Properties predicted by machine learning for materials that may not exist (not first-principles results):

[ML-r2SCAN+rVV10] Os(0001) coating on TaSi2(10−11) (remark: this method failed a lab check): interfacial work of separation = 4.49 J m-2
[ML-r2SCAN+rVV10] C6H6Sb2Cl4N2 in P-1: hole mass = 2.65 m_0